README: all listed values are machine-learned estimates of what the stated method would give and should not be cited as calculations or measurements. Some random noise has been added.

With the ML-estimated r2SCAN+rVV10 functional, the relaxed adhesion energy (work per area to split the interface, minimized over which surface keeps the impurity) for the interface between Ir(001) and VN(110) (rock salt structure) containing 0.85 ML of Ti (remark: this method has passed no lab check, and failed one on pairs that react) works out to 5.0 J/m2.
If ML-estimated r2SCAN is used for Ag(111) bonded to tetragonal zirconia-type ZrO2(001) with 0.89 ML of Cr in between (remark: not checked against measurements), the resulting separation energy per unit area (after relaxation, impurity kept on the side that minimizes the energy) is 1.63 J/m2.
Result for the Ru(0001)/rutile-type RuO2(110) interface after the addition of Mn at 1/3 monolayer coverage (remark: this method has passed no lab check, and failed one on pairs that react), ML-estimated r2SCAN+rVV10 level, relaxed separation energy per unit area: 3.6 J/m2.
ML-estimated r2SCAN predicts the relaxed separation work (lower of the values for leaving the impurity on the film or on the substrate) for a film of Ir(001) on LiF(110) (rock salt structure) with 1/4 ML of Cl at the interface (remark: not checked against measurements) to be about 0.1 J/m².
In the case of WB(112) (α-MoB structure) coated with TiN(001), with 10.4 atoms of F per square nanometre at the boundary (remark: this method has passed no lab check, and failed one on pairs that react), the separation energy per unit area (after relaxation, impurity kept on the side that minimizes the energy) from ML-estimated r2SCAN+rVV10 is 0.8 J/m².
